Rough figures, taken from calculations and perturbed at random

Substitutional O on the P site immediately neighbouring the O_P substitutional defect in zinc-blende GaP was studied in approximate HSE06, where its complex binding energy with E_F at the valence band's top equals 0.26 eV.
Hf on Si's site next to N on O's site in α-quartz SiO2 (space group P3221) was studied in approximate HSE06 (remark: the host may rearrange around Hf_Si–N_O(+4); Hf_Si–N_O(+4) may not be converged), where its binding energy when E_F lies at the valence band's top equals 1.61 eV.
Within approximate HSE06, a nearest-neighbor pair of substitutional N on the O sublattice and a Fe_Ga substitution in β-Ga2O3 (space group C2/m) is found to have a pair binding energy at total charge 0 of -0.22 eV.
Within approximate HSE06, C on O's site next to Cl on O's site in α-Al2O3 is found to have a fixed-charge binding energy (q = 0) of 1.07 eV.
The O_N-V_N pair in wurtzite AlN (space group P63mc) was studied in approximate HSE06, where its energy of the +2/+1 transition below the conduction band bottom equals 1.59 eV.
Within approximate HSE06, an extra H atom between lattice sites in the first coordination shell of Be at a site normally held by Ga in zinc-blende GaAs is found to have a charge-neutral pair binding energy of 2.1 eV.
The Ti_Hf-Li_i complex in m-HfO2 was studied in approximate HSE06, where its pair binding energy (Ti_Hf(+1) + Li_i(+1) → Ti_Hf–Li_i(+2)) equals 0.61 eV.
Ti on Hf's site next to a vacancy of O in hafnon, HfSiO4 was studied in approximate HSE06, where its binding energy of the -2 complex equals 1.2 eV.
The first-neighbour pair formed by the F-on-O substitution and a single W atom replacing Hf in Hf0.5Zr0.5O2 in hafnia's polar orthorhombic form, with Hf and Zr in alternate (001) planes was studied in approximate HSE06 (remark: some electrons of F_O–W_Hf(-2) may be the host's own), where its transition level for -1/-2 relative to the VBM equals 4.86 eV.
Within approximate HSE06, He_i [0] in rhombohedral LaAlO3 is found to have a migration barrier (in all three dimensions) of 0.82 eV.
A complex of Cl occupying one O site and one La atom in place of a host Zr atom at nearest-neighbour separation in baddeleyite (ZrO2) was studied in approximate HSE06, where its +2/0 transition level relative to the CBM (downward) equals 4.78 eV.
The -1 state of the interstitial P atom in Si3N4 (space group P63/m) (β-phase) was studied in approximate r2SCAN, where its kinetic barrier to long-range diffusion (along [0 0 1]) equals 0.6 eV.
A nearest-neighbor pair of Si replacing a Ga atom and Be on the Ga site in wurtzite GaN was studied in approximate HSE06, where its complex binding energy, Be_Ga(-1) + Si_Ga(+1) → Be_Ga–Si_Ga(0) equals 0.43 eV.
Within approximate HSE06, a complex of the B_Si substitutional defect and B at a site normally held by C at nearest-neighbour separation in 4H-SiC (space group P63mc) is found to have a complex binding energy for total charge 0 of 1.91 eV.
A vacancy on the Ge site beside a S_Ge substitution in diamond-cubic Ge was studied in approximate HSE06, where its transition level above valence band (+1/0) equals -0.36 eV.
Within approximate HSE06, silver in place of one silicon atom in diamond cubic Si (space group Fd-3m) is found to have a charge transition level (+1/0) below the conduction band minimum of 1.04 eV.